Learned estimates of DFT results (not calculations).

Ba7MgTi8O24(001) (I4mm)
functional: ML-r2SCAN
surface energy per unit area: 1.13 J/m2

SnCuSb (Pnma), (013) surface
functional: ML-r2SCAN
surface energy per unit area: 0.43 J/m2

BaSr2In6O12 (P-6), (41-50) surface
functional: ML-r2SCAN
surface energy per unit area: 1.15 J/m2

KTlMo2O8(011) (Pccm)
functional: ML-r2SCAN
surface energy per unit area: 0.30 J/m2